A fitted model's guesses for possibly hypothetical materials.

AcK3Se6Y2(100) (C2/m) was studied in ML-r2SCAN+rVV10, where its ionization potential (IP) equals 4.66 eV. molybdenum sesquioxide(111) (Ia-3) was studied in ML-r2SCAN+U, where its ionization potential (IP) equals 4.68 eV. Within ML-r2SCAN+U, Ba4Co2Ge3O10(110) (C2/c) is found to have an ionization potential (IP) of 3.83 eV. The (100) surface of ZnO (F-43m) was studied in ML-r2SCAN, where its ionization potential (IP) equals 5.50 eV. Within ML-r2SCAN, Na2O7Te2(120) (P-1) is found to have an ionization potential (IP) of 6.86 eV. AgBr3Cd(010) (P21/m) was studied in ML-r2SCAN+D4, where its ionization potential (IP) equals 6.62 eV. AgLuO4Si(001) (Pnma) was studied in ML-r2SCAN, where its ionization potential (IP) equals 5.87 eV. Within ML-r2SCAN, MgO6SeSi(10-12) (P6322) is found to have an ionization potential (IP) of 7.35 eV. C12H13NO2(011) (P21) was studied in ML-r2SCAN+rVV10, where its ionization potential (IP) equals 5.40 eV. The (100) surface of La3Si2O8F (C2/c) was studied in ML-r2SCAN, where its ionization potential (IP) equals 6.04 eV. In6O14Ra5(100) (Cmc21) was studied in ML-r2SCAN, where its ionization potential (IP) equals 4.54 eV. Within ML-r2SCAN, Br4SrZn(110) (I41/a) is found to have an ionization potential (IP) of 7.19 eV. The (001) surface of Cu2BeSiTe4 (I-42m) was studied in ML-r2SCAN, where its ionization potential (IP) equals 4.50 eV. Within ML-r2SCAN, the (11-3) surface of KLiPbO3 (P21/m) is found to have an ionization potential (IP) of 4.91 eV. Within ML-r2SCAN, Al2HgO6Si(010) (P21/c) is found to have an ionization potential (IP) of 7.14 eV. The (201) surface of SbB3O6 (C2) was studied in ML-r2SCAN, where its ionization potential (IP) equals 7.61 eV.